Properties predicted by machine learning

ML-r²SCAN shifted to the HSE06 gap run on Ag3Bi7Te12 (C2/m, monoclinic) finished: refractive index at long wavelengths = 5.14
ML-r²SCAN+rVV10 shifted to the HSE06 gap run on AsRhSe3 (Ima2, orthorhombic) finished: refractive index at long wavelengths = 3.88